Surrogate-model predictions for possibly hypothetical materials (not calculations).

When SnCuScSe3 (Cmcm) is calculated with ML-r²SCAN, the mean κ_lat at 300 K with no phonon–isotope scattering (r2SCAN phonon BTE) is 1.0 W/m·K.

We ran ML-r²SCAN on crystalline Nb3Al on an a-HfO2 substrate (remark: a learned potential made the glass) and found that its W_sep (unrelaxed) is 2.8 J m⁻².

When Al4SnS7 (#31) is calculated with ML-r2SCAN+rVV10, the hole effective mass mp* is 3.0 mₑ.

When the junction between InAs and InAs0.4375P0.5625, coherently strained to (110)-oriented In0.9375Ga0.0625P is calculated with ML-HSE06 + spin-orbit coupling (remark: this method failed a lab check), the barrier height for electrons going from InAs to InAs0.4375P0.5625 is 0.2 eV.

We ran ML-r²SCAN on Rb2Mg(SeO4)2·6H2O (P21/c) and found that its hole effective mass mp* is 22 mₑ.

We ran ML-r²SCAN on PdPb2 on Si(001), with segregated O and found that its areal energy density of the interface is -0.2 J m⁻².

We ran ML-r2SCAN+rVV10 on amorphous In2O3-La2O3 (29 mol% La2O3, balance In2O3) (remark: a learned potential made the glass) and found that its modulus of elasticity is 94 GPa.

We ran ML-r2SCAN+rVV10 with HSE06 band edges on cubic ZnGa2O4(110) on cubic ScNiSb(110), lattice match 3 and found that its barrier height for holes going from ZnGa2O4 to ScNiSb is -3.7 eV.

We ran ML-r2SCAN+rVV10 on Ru(0001) on an antifluorite-structured Li2O(110) substrate (remark: this method failed a lab check) and found that its ideal work of separation (W_sep) is 1.3 J m⁻².

When F on the Se site (FSe) in FeSe2 (#58) is calculated with ML-r2SCAN with HSE06 band edges (remark: further charges may be stable), the (+/0) CTL above the VBM is 0.4 eV.

When La3Th2ZrSe6 (#12) is calculated with ML-r²SCAN, the ΔHf is -1.9 eV per atom.

When BaMgGe3Pt8 (P4mm) is calculated with ML-r2SCAN+rVV10, the bulk modulus B is 141 GPa.

We ran ML-r²SCAN on the (10-10) surface of Nb3C (P6322) and found that its vacuum work function is 3.5 eV.

We ran ML-r²SCAN on the (310) surface of InGa3Al (C2/m) and found that its vacuum work function is 4.1 eV.

When FeSc3O6 (#206) is calculated with ML-r2SCAN+U and HSE06, the ion-clamped dielectric constant is 4.4.

When the (031) face of Ti36O37 (#38) is calculated with ML-r²SCAN, the surface energy is 1.7 J m⁻².

We ran ML-r²SCAN on Y6Mn2Al18Si12Ni (#166) and found that its ΔHf is -0.4 eV per atom.

We ran ML-r2SCAN+rVV10 on hexagonal BeO(11-20) on top of cubic C(100) (remark: this method failed a lab check) and found that its separation work is 1.7 J m⁻².

We ran ML-r²SCAN on the a-SiO2/a-HfO2 interface with Bi–La oxide interlayer (cation ratio 75:25) (remark: a learned potential made the glass; this method failed a lab check; the HfO2 is largely crystalline) and found that its threshold voltage shift is -0.71 V.

We ran ML-r2SCAN+rVV10 on hexagonal GaN(11-20) on top of cubic BeS(100) (remark: this method failed a lab check) and found that its separation work is 1.8 J m⁻².

We ran ML-r²SCAN on the (001) face of NaOF (#12) (from the bulk band edges) and found that its E_vac − E_VBM is 5.4 eV.

When Zn on Cu's site in AgCuZnSnSe4 (I-4) is calculated with ML-r2SCAN+rVV10 with HSE06 band edges (remark: further charges may be stable), the (+/0) CTL above the VBM is 0.7 eV.

We ran ML-r2SCAN+D4 on the (100) face of La3ZnCu3Ni4 (#71) and found that its surface energy is 1.3 J m⁻².

When H in an interstitial position (H_i) in Ba2Sr3As4 (#14) (in the growth that favours it most) is calculated with ML-r2SCAN+rVV10 with HSE06 band edges (remark: further charges may be stable), the E_form (EF at midgap) is 0.7 eV.

When Cu3Ni2SbO6 (#12) is calculated with ML-r2SCAN+U, the electron effective mass is 0.5 mₑ.

When KGdCu6P3Se13 (P213) is calculated with ML-r2SCAN+rVV10, the hole effective mass mp* is 5 mₑ.

We ran ML-r2SCAN+rVV10 on Sc2TiS5 (#12) and found that its ΔHf is -1.9 eV per atom.

We ran ML-r2SCAN+rVV10 on BaFe2GeSe6 (#23) and found that its mean κ_lat at 300 K with no phonon–isotope scattering (r2SCAN phonon BTE) is 0.8 W/m·K.

We ran ML-HSE06 on Bi(CO3)F (P-62m) and found that its predicted bandgap energy is 4.8 eV.

We ran ML-r²SCAN on the (10-10) surface of Ba2PtAs2 (P63/mmc) and found that its vacuum work function is 3.0 eV.

When GaN(0001) contacted by Nb2AlC is calculated with ML-r²SCAN, the areal energy density of the interface is -0.7 J m⁻².

We ran ML-r²SCAN on a solid solution of sulfur in tungsten at a temperature of 550 K and found that its intergranular segregation free energy is -2.9 eV.